Estimated by a model fitted to DFT

monoclinic HfO$_2$, La-O pair (La$_{\mathrm{Hf}}$–O$_{\mathrm{i}}$) / ML-HSE06 (remark: shallow levels aren't counted) / (2+/+) defect level below the bottom of the conduction band 5.24 eV
m-ZrO$_2$, Se-O pair (Se$_{\mathrm{O}}$–O$_{\mathrm{i}}$) / ML-predicted HSE06 / complex binding energy (positive if bound) for E$_F$ = E$_v$ + E$_g$/2 0.8 eV